Rough figures, taken from calculations and perturbed at random

approximate r2SCAN predicts that Fe_int with charge +2 in 3C-SiC (remark: At the highest saddle the closed shell isn't the lowest electronic state; If the spin changes on the way, to 4 unpaired electrons, the barrier in r2SCAN could be as low as 2.76 eV; If the spin changes on the way, to 4 unpaired electrons, the barrier in HSE06 could be as low as 2.55 eV; If the spin changes on the way, to 2 unpaired electrons, the barrier in r2SCAN in the smaller cell could be as low as 2.86 eV) has a migration barrier (in all three dimensions) of 3.2 eV.

approximate HSE06 predicts that the Zn-on-Ga substitution and the F_i defect side by side in hexagonal GaN (remark: Zn_Ga–F_i can rearrange into a lower defect; F_i can rearrange into a lower defect) has a binding energy (positive if they attract) (between neutral defects) of 1.14 eV.

approximate HSE06 predicts that the Al_Sn-Ga_Sn complex in rutile SnO2 has a complex binding energy for total charge -1 of 0.22 eV.

approximate r2SCAN gives W_Zr + V_Zr complex in rock-salt ZrN (remark: The lowest form has the vacancy as far from the guest as the definition allows, so they may repel, and be kept together only by the definition) a kinetic barrier to long-range diffusion (in all three dimensions) of 3.6 eV.

approximate HSE06 gives B on the Mg site in rock-salt MgO a ε(0/-1) referenced to the valence band edge of 5.95 eV.

approximate HSE06 predicts that substitutional Zn on the Ga site adjacent to substitutional Zn on the Ga site in InGaZnO4 in P2/m (an ordered alloy) has a pair binding energy for a Fermi level at the valence band's top of 0.42 eV.

approximate r2SCAN gives the interstitial O atom with charge -2 in AlN (wurtzite) an energy barrier for diffusion (excluding formation) (within the (0 0 1) plane) of 1.33 eV.

approximate HSE06 gives a C_Al substitution next to calcium on the aluminum site in corundum (Al2O3) (remark: C_Al–Ca_Al(-4) has rearranged away from the named sites; the host may rearrange around C_Al–Ca_Al(-4); C_Al–Ca_Al(-4) may not be converged; the host may rearrange around C_Al(-3)) a complex binding energy for total charge -4 of -0.92 eV.

approximate HSE06 predicts that N on the O sublattice adjacent to substitutional Sr on the Zr site in monoclinic ZrO2 in P21/c has a position of the -1/-3 level above the VBM of 2.89 eV.

approximate HSE06 predicts that one C atom in place of a host Si atom and interstitial Na on neighbouring sites in alpha-quartz SiO2 in P3221 (remark: C_Si–Na_i can rearrange into a lower defect) has a Fermi-level-dependent binding energy at the valence band's top of -0.5 eV.

approximate HSE06 gives the Cl_S-V_S complex in molybdenite (MoS2) in P63/mmc (remark: Cl_S–v_S(+1) has its parts in two layers) a binding energy (positive if they attract) (Fermi level at the valence band's top) of -0.27 eV.

approximate HSE06 gives the F_O-Mg_Hf pair in polar orthorhombic HfO2 (remark: the host may rearrange around F_O–Mg_Hf(+2); a lower state of F_O–Mg_Hf(+2) may be missing; the host may rearrange around F_O–Mg_Hf(+1)) a +2/+1 level, VBM-referenced of 0.38 eV.

approximate HSE06 predicts that the O_N substitutional defect paired with a single O atom replacing N at nearest-neighbour distance in h-BN in P63/mmc has a ε(+1/0) − E_V of 2.95 eV.

approximate r2SCAN gives F_int, q = -1 in WS2 (bulk 2H) (remark: r2SCAN's barrier changed by -0.12 eV from the smaller supercell to the larger, so it may not be converged in the cell's size) an energy barrier for diffusion (excluding formation) (within the (0 0 1) plane) of 1.32 eV.

approximate HSE06 gives a S atom occupying a P site next to a vacant P site in zinc-blende InP (remark: the host may rearrange around S_P–v_P(0)) a CBM-referenced depth of ε(+2/0) of 0.66 eV.

approximate HSE06 predicts that the nearest-neighbour configuration of Ge occupying one La site and Al substituting for La in hexagonal La2O3 has an association energy for Al_La(0) + Ge_La(-3) → Al_La–Ge_La(-3) of 0.73 eV.

approximate HSE06 predicts that the Te_Si substitutional defect directly beside C at an interstitial site in silicon (remark: the host may rearrange around Te_Si–C_i(0)) has a binding energy (positive if they attract) (between neutral defects) of 1.15 eV.

approximate HSE06 gives the B_Be-F_O pair in wurtzite BeO in P63mc (remark: B_Be–F_O(-3) can rearrange into a lower defect; B_Be–F_O(-4) can rearrange into a lower defect; B_Be–F_O(-4) may not be converged; B_Be–F_O can rearrange into a lower defect) a transition level above valence band (-3/-4) of 8.86 eV.

approximate HSE06 predicts that Al at a Si site beside an Al atom occupying a Si site in β-Si3N4 has a transition level above valence band (-1/-2) of 1.32 eV.

approximate r2SCAN predicts that the interstitial Pt atom in charge state 0 in SiGe, ordered as zinc blende (the real alloy is random) has a migration barrier (in all three dimensions) of 0.25 eV.

approximate HSE06 predicts that a nearest-neighbor pair of the W vacancy and a vacancy on the Se site in 2H-WSe2 has a charge-neutral pair binding energy of 2.15 eV.

approximate r2SCAN predicts that Mn_i^+3 in Y2O3 in Ia-3 (bixbyite, unpaired electrons: 4) (remark: r2SCAN's barrier changed by -0.33 eV from the smaller supercell to the larger, so it may not be converged in the cell's size) has a migration barrier (in all three dimensions) of 0.79 eV.

approximate HSE06 gives Cu at a Ga site next to a S_As substitution in zinc-blende GaAs a neutral complex dissociation energy of 1.84 eV.

approximate HSE06 predicts that interstitial As diffusion in Si2N2O in Cmc21 (orthorhombic, charge -1) has an activation energy for migration (along [0 0 1]) of 0.5 eV.